# Machine-learning estimates (not calculations)

tetragonal TeO2(110)/cubic Xe(110) interface, fit 2 | ML-r2SCAN+rVV10 (remark: this method failed a lab check) | work of separation: 0.15 J/m²
CdPdTeO6 (P312) | ML-r²SCAN | electronic permittivity by r2SCAN: 5.48